Surrogate-model predictions

ML-r2SCAN meta-GGA gives glassy Fe0.49Co0.34Hf0.17 (remark: a learned potential made the glass) a formation energy of 0.0 eV/atom.
ML-r2SCAN+rVV10 gives SiH glass (atomic ratio Si:H = 54:46, density 1.919 g/cm³) (remark: a learned potential made the glass) a formation energy of 0.2 eV/atom.